Machine-learning estimates, not calculations

With estimated r2SCAN+rVV10, we obtain for Na(110) on InTaO4(010) (wolframite structure) (remark: this method failed a lab check: a work of adhesion's change between two substrates) a work of separation of 1.58 J/m².

With estimated r2SCAN+rVV10, we obtain for hexagonal Hf(10-11) on orthorhombic K2Se3(110) (remark: this method failed a lab check: work of separation) a work of separation of 2.47 J/m².